# ML estimates for real and hypothetical materials (not simulated directly)

ML-r²SCAN predicts that the (001) surface of SnGe5Si [C2] has an ionization potential of 4.75 eV.
ML-r²SCAN+rVV10 with HSE06 band edges gives RbBr(100)/AlN(11-20) a valence band offset ΔEv (positive if lower in AlN) of -1.07 eV.
ML-HSE predicts that Tl4H8C9O6 [P-4] has a predicted energy band gap of 3.95 eV.
ML-r²SCAN+rVV10 with HSE06 band edges gives monolayer PdSe₂ contacted by Sn(101) (remark: this method failed a lab check) a Schottky barrier height for electrons of 0.69 eV.
ML-r²SCAN+rVV10 predicts that HNaSn [P2₁/m] has an effective hole mass of 0.39 m0.
ML-r²SCAN+rVV10 predicts that La₂O₃-TiO₂-ZrO₂ glass (molar ratio 35.1:43.2:21.6) (remark: a learned potential made the glass) has an energy of formation ΔEf of -3.66 eV/atom.
ML-r²SCAN+rVV10 with HSE06 band edges predicts that a F_{Se} center in SSeW [P-6m2] (at the defect's most favorable μ limit) (remark: further charges may be stable) has a defect formation energy at mid-gap of 1.30 eV.
ML-r²SCAN on a learned potential's paths predicts that migration of the Zr vacancy in GeRhZr [Pnma] (path: the easiest) has a migration barrier Em of 2.56 eV.